Machine-learning estimates for possibly hypothetical materials (not simulated directly):

ML-r²SCAN+U and PBEsol+U run on MnSn2TaO8 (P222) finished: optical anisotropy Δn = 0.189
ML-r²SCAN+rVV10 run on orthorhombic Mg8Fe3Ge4Se19 (Pnma, No. 62) finished: average volume per atom = 22.9 A^3/atom
ML-r²SCAN+rVV10 run on tetragonal CsLiSrSiTe4 (I-4, No. 82) finished: ρ = 4.50 g cm⁻³
ML-HSE06 run on ZrP2O6F2 (P-3m1) finished: electronic polarizability = 12.2 Å³ per formula unit
ML-r2SCAN run on tetragonal LaYSe2F2 (P4mm, No. 99) finished: average ħω_LO = 34.4 meV
ML-r2SCAN run on monoclinic LuRbO4 (C2/c, No. 15) finished: specific heat capacity at constant volume cV (T = 298 K) = 0.375 kJ/(kg K)
ML-r2SCAN run on Co15Mn (Cmmm) finished: cohesive energy Ec = 4.62 eV atom⁻¹
ML-r²SCAN, against HSE06's band edges run on Sc2WO6 (P321), interstitial Al finished: deepest defect transition level, from the nearer of the VBM and CBM = 0.93 eV